Task: estimate the ML-PBE0 result for cubic Lu3Co5Se12 (Ia-3d, cubic).
Answer: ε_∞ 12

Q: What does ML-r²SCAN give for monoclinic Be2Cu9Si2SbP36 (C2, monoclinic)?
A: The r2SCAN high-frequency relative permittivity is 14.

Task: estimate the ML-HSE result for orthorhombic Sr10Si3Te3S7O6 (Pmc21, orthorhombic).
Answer: ε_∞ 4.4

Q: What does ML-HSE give for tetragonal La2TeSF2 (P4mm, tetragonal)?
A: The ε_∞ is 5.9.

Task: estimate the ML-r²SCAN result for orthorhombic Ba2GeSe4 (Pnma, orthorhombic).
Answer: r2SCAN high-frequency relative permittivity 5.7

Q: What does ML-HSE give for triclinic CaSc2HgTeS4 (P-1, triclinic)?
A: The ε_∞ is 6.9.

Q: What does ML-r2SCAN+U and HSE06 give for tetragonal NiMgPdF6 (P42nm, tetragonal)?
A: The ε_∞ is 2.5.

Task: estimate the ML-r2SCANh result for monoclinic Na6Zr4Pd5Pt3C2O20 (P2/m, monoclinic).
Answer: ε_∞ 5.1

Task: estimate the ML-r²SCAN result for tetragonal PbGa2Te4 (I422, tetragonal).
Answer: ε_∞ 13

Q: What does ML-r²SCAN give for triclinic C14H17N3S (P-1, triclinic)?
A: The ε_∞ is 3.0.

Task: estimate the ML-r2SCAN and r2SCAN+rVV10 result for NaHgBr3 (C2/c).
Answer: ε_∞ 3.7

Q: What does ML-r²SCAN give for monoclinic C9H7N3OS (P21/c, monoclinic)?
A: The ε_∞ is 3.2.

Q: What does ML-HSE give for tetragonal Rb2NaCuF6 (I4/mmm, tetragonal)?
A: The ε_∞ is 2.3.

Task: estimate the ML-HSEsol result for monoclinic Zn2Sn2SbP3 (C2, monoclinic).
Answer: ε_∞ 11

Q: What does ML-r2SCAN and r2SCAN+rVV10 give for InIrBr6 (C2)?
A: The ε_∞ is 4.6.

Task: estimate the ML-HSE result for orthorhombic Ba5Mn5O14 (Ama2, orthorhombic).
Answer: ε_∞ 4.6

Task: estimate the ML-HSE result for monoclinic Te6H12MnN8O2 (C2/c, monoclinic).
Answer: ε_∞ 5.4

Task: estimate the ML-r2SCAN+U and PBEsol+U result for cubic Mn7FeO10Cl3 (Fm-3m, cubic).
Answer: ε_∞ 5.8

Q: What does ML-HSE give for monoclinic LaO(OH) (P21/m, monoclinic)?
A: The ε_∞ is 3.5.

Task: estimate the ML-HSE result for tetragonal PdTiS4 (I4/mmm, tetragonal).
Answer: ε_∞ 15

Task: estimate the ML-r2SCAN and r2SCAN+rVV10 result for trigonal ZnMn2O8 (P-3, trigonal).
Answer: ε_∞ 4.5

Task: estimate the ML-r2SCAN and HSE06 result for Ba4Gd2TaSbO12 (P21/c).
Answer: ε_∞ 4.0

Q: What does ML-r²SCAN give for monoclinic V2Mo3O14 (C2, monoclinic)?
A: The r2SCAN high-frequency relative permittivity is 4.7.

Q: What does ML-r²SCAN give for rhombohedral CeSn6HfO16 (R-3m, rhombohedral)?
A: The r2SCAN high-frequency relative permittivity is 4.6.